Learned estimates of DFT results for known or invented materials (not first-principles results)

Formula, Space group, Functional, Remark, Result
Ga3Ge6InZn2, "Im-3m, no. 229", ML-r2SCAN, -, free-carrier plasma energy without interband screening 6.44 eV
Bi2SSbY4, "P2/m, no. 10", ML-r²SCAN+rVV10, -, single-crystal elastic constant C12 35 GPa
Ta-terminated tungsten carbide-structured TaN(10−12)/CuPd(110) interface, -, ML-r²SCAN+rVV10, this method failed a lab check, work of adhesion W_ad (at most 2γ_metal) 4.04 J/m²
Mg6MnMo2Pt24V5, "Pmmn, no. 59", ML-r2SCAN, -, ⟨ε_2^inter⟩ (800–2500 nm) 53.8
CaRh2Se4, Pnma, ML-r2SCAN, -, cohesive energy per atom 4.23 eV per atom
CeK3O6Y2, "C2/m, no. 12", ML-r²SCAN+rVV10, -, density of states effective mass for electrons 1.14 m₀
Eu2MnTa2O8, C2/c, ML-r²SCAN+U, -, predicted minimum vertical gap between the valence and conduction bands 0.64 eV
CuNiO2, "P41212, no. 92", ML-HSE06, -, density 6.41 g cm⁻³